Approximate values from a learned model for known or invented materials (not first-principles results)

Crystal; Method; Valence offset (film less substrate) [eV]
tetragonal PbTiO3(210) on top of trigonal SiO2(10-10); ML-r²SCAN+rVV10 with HSE06 band edges; 2.15
cubic InP(110) on top of cubic Co3O4(110); ML-r²SCAN+rVV10 with HSE06 band edges; 1.01
monoclinic Zn3Mo2O9(101) on top of orthorhombic Mg2PN3(100); ML-r²SCAN+rVV10 with HSE06 band edges; -1.97
Fm-3m ZrO2(110) on Pnma YF3(101); ML-r²SCAN+rVV10 with HSE06 band edges; 3.66
cubic ZnS(110) on top of orthorhombic Sr2Ta2O7(010); ML-r²SCAN+rVV10 with HSE06 band edges; 2.29
cubic NaCl(110) on top of orthorhombic Bi2TeO6(010); ML-r²SCAN+rVV10 with HSE06 band edges; -0.83
orthorhombic Sn2S3(001) on top of monoclinic Ca3WO6(001); ML-r²SCAN+rVV10 with HSE06 band edges; 2.50
Fm-3m YN(100) on R-3m Sr2Pt3O8(0001); ML-r²SCAN+rVV10 with HSE06 band edges; 1.02
cubic SiGe(110) on top of cubic CrN(100); ML-r²SCAN+rVV10 with HSE06 band edges; 0.82
P-3m1 CaZn2P2(0001) on P-3m1 CaMg2As2(0001); ML-r²SCAN+rVV10 with HSE06 band edges; 0.22
trigonal SnSe2(0001) on top of trigonal TiS2(0001); ML-r²SCAN+rVV10 with HSE06 band edges; -0.47
rhombohedral SrCN2(01-12) on top of tetragonal CuInS2(101), coincidence cell 2; ML-r²SCAN+rVV10 with HSE06 band edges; -1.09
tetragonal MgF2(101) on top of trigonal La2O3(0001); ML-r²SCAN+rVV10 with HSE06 band edges; -3.32
P-3m1 HfSe2(0001) on P42/mnm SnO2(101); ML-r²SCAN+rVV10 with HSE06 band edges; 2.22
cubic SrN2O6(110) on top of cubic KBr(100); ML-r²SCAN+rVV10 with HSE06 band edges; -2.09
cubic AlAs(110) on top of orthorhombic GeS(001); ML-r²SCAN+rVV10 with HSE06 band edges; -0.18